Calculated results with some random noise added

Q: What does approximate HSE06 give for the complex formed by O-site N and O-site F (N_O–F_O) in ferroelectric orthorhombic hafnium dioxide?
A: The E(0/-2) - E_VBM is 5.71 eV.